Estimates for ideal, clean interfaces

perovskite GdScO3 (001) grown on orthorhombic HfGeTe4 (010) / surrogate r2SCAN+rVV10 / W_sep: 0.3 J m⁻²
palmierite-type Ba3P2O8 (01-15) grown on zircon-type HfSiO4 (101) / surrogate r2SCAN+rVV10 / W_sep: 1.76 J m⁻²
α-Pt2Si (112) grown on hexagonal YB2 (11-20) / surrogate r2SCAN+rVV10 / W_sep: 3.46 J m⁻²
I41md NbP(101) on Fm-3m PbTe(111) / surrogate r2SCAN+rVV10 (remark: this method failed a lab check: work of separation) / W_sep: 1.26 J m⁻²
cubic Ir (100) grown on L10 NbIr (101) / surrogate r2SCAN+rVV10 / W_sep: 5.64 J m⁻²
P63/mmc Os(0001) on P-3m1 TiTe2(0001) / surrogate r2SCAN+rVV10 / W_sep: 1.7 J m⁻²
tetragonal TaAs (101) grown on hexagonal Zn (0001) / surrogate r2SCAN+rVV10 / W_sep: 1.71 J m⁻²
tetragonal PdHg (111) grown on L21 Co2FeAl (100) / surrogate r2SCAN+rVV10 / W_sep: 3.25 J m⁻²
kesterite Cu2ZnSnS4 (001) grown on cubic Cu3TaS4 (100) / surrogate r2SCAN+rVV10 / W_sep: 1.24 J m⁻²
Ce (001) bonded to V-terminated 211 MAX-structured V2AlC (0001) / surrogate r2SCAN+rVV10 (remark: this method has passed no lab check, and failed one on pairs that react) / W_sep: 3.28 J m⁻²
fcc Au (111) grown on tetragonal NbP (103) / surrogate r2SCAN+rVV10 / W_sep: 1.86 J m⁻²
P-6m2 WC(11-20) on Pnnm OsAs2(010) / surrogate r2SCAN+rVV10 (remark: this method failed a lab check: work of separation) / W_sep: 3.03 J m⁻²
monoclinic Ta6S (001) grown on delafossite PtCoO2 (0001) / surrogate r2SCAN+rVV10 / W_sep: 7.32 J m⁻²
cubic TiIr3 (110) grown on tetragonal TiSb2 (112) / surrogate r2SCAN+rVV10 / W_sep: 3.92 J m⁻²
hexagonal InN (10-10) grown on loellingite FeAs2 (001) / surrogate r2SCAN+rVV10 / W_sep: 1.86 J m⁻²
P6/mmm AlB2(0001) on Pm-3n W(100) / surrogate r2SCAN+rVV10 / W_sep: 5.34 J m⁻²
D88 Ti5Si3 (0001) grown on cubic Cs2TeBr6 (111) / surrogate r2SCAN+rVV10 (remark: this method failed a lab check: work of separation) / W_sep: 1.47 J m⁻²
Im-3m Li(100) on P2/c MgWO4(110) / surrogate r2SCAN+rVV10 (remark: this method failed a lab check: work of separation) / W_sep: 1.66 J m⁻²
orthorhombic Y4C5 (100) grown on orthorhombic LaOS (110) / surrogate r2SCAN+rVV10 (remark: this method failed a lab check: work of separation) / W_sep: 1.92 J m⁻²
tetragonal Nb4N5 (100) grown on fcc Co (110) / surrogate r2SCAN+rVV10 / W_sep: 2.84 J m⁻²
rhombohedral Ti8C5 (01-12) grown on cubic LaS (100) / surrogate r2SCAN+rVV10 / W_sep: 1.57 J m⁻²
monoclinic Pt5Se4 (001) grown on cubic ThN (100) / surrogate r2SCAN+rVV10 / W_sep: 2.33 J m⁻²
orthorhombic ZrSi (010) grown on hexagonal YB2 (11-20) / surrogate r2SCAN+rVV10 / W_sep: 2.53 J m⁻²
F-43m BP(110) on P212121 Ag2SiO3(010) / surrogate r2SCAN+rVV10 / W_sep: 1.86 J m⁻²